# Properties predicted by machine learning for real and hypothetical materials (not simulated directly)

Calculations on a neutral S vacancy in Li2MgThS4 in I-42m (S-rich) with ML-DFT (r2SCAN) yield an E_f of 4.55 eV.

Calculations on Si(110) covered by NbSn2, with segregated Ti with ML-r2SCAN with HSE06 band edges (remark: this method failed a lab check) yield an electron injection barrier of 0.43 eV.

Calculations on the (10-2) surface of monoclinic GdTiTaO6 in #14 with ML-DFT (r2SCAN) yield a surface formation energy of 1.11 J m-2.

With ML-DFT (r2SCAN), we obtain for InP(100) covered by ScPt an energy per unit interface area of 0.15 J m-2.

With ML-DFT (r2SCAN), we obtain for orthorhombic Cs2Al3B3H16 in #63 a shear modulus of 5.2 GPa.

With ML-hybrid DFT (HSE06), we obtain for the (110) surface of Cl2Se3 in Imm2 (from the bulk band edges) an ionisation energy of 6.47 eV.

Calculations on Pt(100)/1L PbI2 with ML-r2SCAN+rVV10 yield an unrelaxed W_sep of 1.54 J m-2.

With ML-DFT (r2SCAN), we obtain for hexagonal NaVF3 in #182 an E_f of -3.00 eV atom⁻¹.

Calculations on rhombohedral NiH18C13S2N10O3 in #160 with ML-r2SCAN+rVV10 yield a shear modulus of 7.5 GPa.

Calculations on monoclinic Zr2Cu4Ni6Pd5 in #12 with ML-DFT (r2SCAN) yield a plasma frequency of 3.06 eV.

Calculations on the 4H-SiC–a-Ga0.9P0.1O1.6 interface with ML-r2SCAN with hybrid band edges (remark: a learned potential made the glass; this method failed a lab check) yield a conduction band lineup (Ga0.9P0.1O1.6 measured from 4H-SiC) of -0.57 eV.

With ML-r2SCAN+rVV10, we obtain for the ZrTe2(0001) (P-3m1)/MgGeP2(001) (I-42d) interface (remark: this method failed a lab check) a separation work of 0.38 J m-2.

Calculations on the Bi0.5Y0.5LuO3/PbHfO3 heterojunction on KTaO3(001) with an ML model of a dielectric-dependent hybrid + SOC (remark: this method failed a lab check) yield a conduction band lineup (PbHfO3 measured from Y0.5Bi0.5LuO3) of -1.54 eV.

With ML-DFT (PBEsol), we obtain for monoclinic V2In4Fe45Pd21 in #15 an intrinsic resistivity at 300 K of 23.0 uOhm cm.

With ML-PBEsol+U, we obtain for orthorhombic CuSiO3 in #51 (remark: without LO-TO splitting) an ω_max(Γ) of 1064 cm⁻¹.

With ML-DFT (r2SCAN), we obtain for monoclinic RbCl2N3 in #14 an E_f of -0.29 eV atom⁻¹.

Calculations on orthorhombic DyScGa in #62 with ML-DFT (r2SCAN) yield an intrinsic resistivity at 300 K of 113 uOhm cm.

With ML-DFT (r2SCAN), we obtain for amorphous Si66Ti24Y10 oxynitride with 36% N (remark: a learned potential made the glass) an estimated band gap E_g including band-tail states of 2.10 eV.

Calculations on hexagonal TcCu2 in #191 with ML-DFT (r2SCAN) yield a bulk modulus of 210 GPa.

Calculations on the (130) surface of orthorhombic LaHoS4 in #36 with ML-r2SCAN+rVV10 yield a surface formation energy of 0.73 J m-2.

With an ML model of the study of a defect (r2SCAN, against HSE06's band edges), we obtain for Cu at an interstitial site (Cu_i) in orthorhombic ordered Hg0.75Cd0.25Se in #31 (remark: further charges may be stable) a defect formation energy E_f (E_F at midgap, most favorable chemical potentials) of 0.04 eV.

With ML-DFT (r2SCAN), we obtain for the (100) surface of monoclinic Cs6MgSc4ZrS12 in #10 a surface formation energy of 0.27 J m-2.

Calculations on rhombohedral Li2Mg2SnTe in #166 with ML-r2SCAN+rVV10 yield a shear modulus of 25.9 GPa.

Calculations on tetragonal Cs2KGdF6 in #87 with ML-DFT (r2SCAN) yield an ion-clamped dielectric constant of 2.15.

Calculations on Mo(110) bonded to VN(110) with ML-r2SCAN+rVV10 (remark: this method failed a lab check) yield an ideal work of separation (W_sep) of 4.45 J m-2.

With ML-DFT (PBEsol), we obtain for tetragonal Y4GaScSe4 in #87 an E_f of -1.62 eV atom⁻¹.

Calculations on amorphous SiBON (31.8 at.% Si, 10 at.% B, 17.5 at.% O and 40.7 at.% N) with ML-r2SCAN+rVV10 (remark: a learned potential made the glass) yield a gravimetric density of 2.71 g/cm^3.

With ML-DFT (r2SCAN), we obtain for monoclinic La2N2F in #15 a bulk modulus of 89 GPa.

Calculations on rhombohedral Ni(OH)F in #160 with ML-r2SCAN+U+rVV10 yield an effective hole mass of 3.18 m_e.

With ML-r2SCAN+rVV10 with HSE06 band edges, we obtain for Pb(110)/1L WSi2N4 (remark: this method failed a lab check) an electron injection barrier of 0.63 eV.

With ML-DFT (r2SCAN), we obtain for Se/Ag site exchange in orthorhombic Y2AgSe in #63 (charge: 0) a defect formation energy E_form of a closely spaced antisite pair of 1.51 eV.

With ML-r2SCAN+rVV10, we obtain for amorphous B37Hf36Bi27 oxide (remark: a learned potential made the glass) a gravimetric density of 7.14 g/cm^3.